Predictions of a model fitted to DFT for possibly hypothetical materials (not first-principles results)

Calculations on the InxGa1−xP (x = 0.1875)–AlP heterointerface, strained to AlP (110) with ML-HSE06 + spin-orbit coupling (remark: this method failed a lab check) yield an electron barrier from the first layer into the second of -0.47 eV.